Surrogate-model predictions (not calculations):

At the ML-HSE06 level, the Al_Mg defect in Na2MgH4 (I4/mmm, no. 139) (remark: further charges may be stable) shows a (0/+1) CTL above the VBM of 4.14 eV. According to ML-HSE06, FrBeCl3 (Pnma, no. 62) has an electronic dielectric constant of 2.56. According to ML-r2SCAN+rVV10, the V_Pb (q = 0) defect in Cs10Rb2TiPb5Sn3S4 (P-1, no. 2) (Pb-rich limit) has a ΔEf of 1.33 eV. According to ML-DD-RSH-CAM, the N_O defect in Ba24NiMo7O48 (P1, no. 1) (remark: further charges may be stable) has a (-1/0) CTL above the VBM of 2.58 eV. At the ML-r2SCAN level, amorphous strontium aluminum silicon oxide (Sr0.57Al0.31Si0.12O1.275) (remark: a learned potential made the glass) shows a predicted bandgap with tail states of 3.66 eV. At the ML-r2SCAN, from the Fermi surface level, ScAl3C3 (P63/mmc) shows an average plasma frequency of 0.91 eV. At the ML-r2SCAN level, the (110) surface of MnRhGe (Ibam) shows a work function Φ of 4.34 eV. At the ML-r2SCAN+rVV10 level, the (331) surface of Hf3GeO8 (P-43m) shows a valence band maximum below the vacuum level of 7.01 eV. At the ML-r2SCAN+rVV10 level, a (130)-oriented surface of Sb4SiC2 (Cmcm, no. 63) shows a work function Φ of 4.47 eV. According to ML-r2SCAN, La13Fe3Pd4Au2 (P-1, no. 2) has a heat of formation of -0.35 eV atom⁻¹. At the ML model of a dielectric-dependent hybrid + spin-orbit coupling level, a KTa0.5Nb0.5O3/PbHfO3 heterostructure (substrate: CaZrO3(001)) (remark: this method failed a lab check) shows a valence band offset Ev(KTa0.5Nb0.5O3) − Ev(PbHfO3) of -0.79 eV. According to ML-PBEsol, Sc5Ge4 (Pnma, no. 62) has a predicted band gap Eg of 0.00 eV. At the ML-r2SCAN level, LuTa3AuC3 (R-3, no. 148) shows a bare plasma frequency ωpl of 3.06 eV. At the ML-RPBE level, a (010)-oriented surface of TaFeGe (Pnma, no. 62) shows an adsorption energy of OH calculated with the RPBE functional of -1.27 eV. According to ML-r2SCAN+rVV10, 1T-PtTe2(0001) with a cubic PbS(100) overlayer (remark: this method failed a lab check) has a work of separation W_sep of 0.46 J/m^2. According to ML-r2SCAN, the InGaAs2(110)–Ni2In3 interface has an interface energy E_int of 0.84 J/m^2.